Values estimated by a neural network for materials that may not exist (not simulated directly)

When AlAsO4 in P3121 is calculated with ML-r²SCAN, the mean lattice thermal conductivity with one isotope of each element at 300 K by the Boltzmann equation in r2SCAN is 5 W/(m K).
When Fe2Zn3As7P3 in P-1, No. 2 (absolute temperature 300 K) is calculated with ML-r2SCAN+rVV10, the isotopically pure lattice thermal conductivity is 9 W/(m K).
When BaRb5KSi8O20 in Pm, No. 6 is calculated with ML-r²SCAN, the mean lattice thermal conductivity with one isotope of each element at 300 K by the Boltzmann equation in r2SCAN is 0.8 W/(m K).
We ran ML-r2SCAN+rVV10 on Hf2Ba3S7 in I4/mmm, No. 139 (temperature: 300) and found that its mean lattice thermal conductivity with one isotope of each element at 300 K by the Boltzmann equation in r2SCAN is 2.0 W/(m K).
We ran ML-r²SCAN on Ca2Mn2Tl6Ga2Te11 in C2/m and found that its mean lattice thermal conductivity with one isotope of each element at 300 K by the Boltzmann equation in r2SCAN is 0.32 W/(m K).
When CuTa2O6 in Pbcn (at 300 K) is calculated with ML-r²SCAN, the isotopically pure lattice thermal conductivity is 5 W/(m K).
We ran ML-r²SCAN on Nb6TlV3O23 in Cm and found that its mean lattice thermal conductivity with one isotope of each element at 300 K by the Boltzmann equation in r2SCAN is 1.7 W/(m K).
We ran ML-r²SCAN on NaTiO(AsO4) in P21/c (at 300 K) and found that its isotopically pure lattice thermal conductivity is 2.9 W/(m K).
We ran ML-r2SCAN+rVV10 on LiMg2GaS4 in Pmn21 (temperature: 300) and found that its mean lattice thermal conductivity with one isotope of each element at 300 K by the Boltzmann equation in r2SCAN is 11 W/(m K).
We ran ML-r²SCAN on PtS2O8 in C2/m, No. 12 and found that its mean lattice thermal conductivity with one isotope of each element at 300 K by the Boltzmann equation in r2SCAN is 4 W/(m K).
When Sn2TiHf3S9O3 in C2/c, No. 15 is calculated with ML-r²SCAN, the mean lattice thermal conductivity with one isotope of each element at 300 K by the Boltzmann equation in r2SCAN is 3.0 W/(m K).
We ran ML-r2SCAN+rVV10 on Ti(IO3)4 in P-1 (at 300 K) and found that its isotopically pure lattice thermal conductivity is 1.7 W/(m K).
We ran ML-r2SCAN+rVV10 on Al2MgTe4 in R-3m, No. 166 (temperature: 300) and found that its mean lattice thermal conductivity with one isotope of each element at 300 K by the Boltzmann equation in r2SCAN is 6 W/(m K).
We ran ML-r2SCAN+rVV10 on ZnMgO2 in R3m, No. 160 (temperature: 300) and found that its mean lattice thermal conductivity with one isotope of each element at 300 K by the Boltzmann equation in r2SCAN is 46 W/(m K).
We ran ML-r2SCAN+rVV10 on ZnMgSeS in P3m1, No. 156 and found that its mean lattice thermal conductivity with one isotope of each element at 300 K by the Boltzmann equation in r2SCAN is 17 W/(m K).
We ran ML-r2SCAN+U on CrVAsPO6 in Pna21, No. 33 (absolute temperature 300 K) and found that its isotopically pure lattice thermal conductivity is 9 W/(m K).
We ran ML-r²SCAN on Ba8Pd8Se3O21 in R-3m and found that its mean lattice thermal conductivity with one isotope of each element at 300 K by the Boltzmann equation in r2SCAN is 1.5 W/(m K).
We ran ML-r²SCAN on NaSi6O6 in P3m1 (temperature: 300) and found that its mean lattice thermal conductivity with one isotope of each element at 300 K by the Boltzmann equation in r2SCAN is 7 W/(m K).
When CoZnGe2O6 in P21/c, No. 14 (absolute temperature 300 K) is calculated with ML-r2SCAN+U, the isotopically pure lattice thermal conductivity is 5 W/(m K).
We ran ML-r2SCAN+rVV10 on Cd13ZnMg3SeS16 in P3m1, No. 156 (temperature: 300) and found that its mean lattice thermal conductivity with one isotope of each element at 300 K by the Boltzmann equation in r2SCAN is 6 W/(m K).
We ran ML-r²SCAN on SnTi2O6 in Pbcn (temperature: 300) and found that its mean lattice thermal conductivity with one isotope of each element at 300 K by the Boltzmann equation in r2SCAN is 6 W/(m K).
We ran ML-r²SCAN on HfBaNaF7 in Pnma, No. 62 (absolute temperature 300 K) and found that its isotopically pure lattice thermal conductivity is 1.1 W/(m K).
We ran ML-r²SCAN on HoSF in P4/nmm, No. 129 (absolute temperature 300 K) and found that its isotopically pure lattice thermal conductivity is 5 W/(m K).
When C14H13NO2 in P-1, No. 2 is calculated with ML-r²SCAN, the mean lattice thermal conductivity with one isotope of each element at 300 K by the Boltzmann equation in r2SCAN is 1.6 W/(m K).
When TaTiVSb2O8F2 in P-1, No. 2 (absolute temperature 300 K) is calculated with ML-r2SCAN+U, the isotopically pure lattice thermal conductivity is 2.9 W/(m K).
We ran ML-r²SCAN on Mg4TeSe2S in P-4m2 and found that its mean lattice thermal conductivity with one isotope of each element at 300 K by the Boltzmann equation in r2SCAN is 11 W/(m K).
We ran ML-r2SCAN+rVV10 on Ga2SiS5 in Pc (at 300 K) and found that its isotopically pure lattice thermal conductivity is 6 W/(m K).
When AsO2 in C2/c, No. 15 (absolute temperature 300 K) is calculated with ML-r2SCAN+rVV10, the isotopically pure lattice thermal conductivity is 6 W/(m K).
We ran ML-r²SCAN on BaSbF7 in R3 (at 300 K) and found that its isotopically pure lattice thermal conductivity is 0.7 W/(m K).
We ran ML-r2SCAN+U on Pd3Cu2O8 in P-1, No. 2 (absolute temperature 300 K) and found that its isotopically pure lattice thermal conductivity is 17 W/(m K).
We ran ML-r²SCAN on ReGd3O7 in Cmcm, No. 63 (absolute temperature 300 K) and found that its isotopically pure lattice thermal conductivity is 2.4 W/(m K).
We ran ML-r2SCAN+U on HfPt2O6 in Cmmm, No. 65 (absolute temperature 300 K) and found that its isotopically pure lattice thermal conductivity is 40 W/(m K).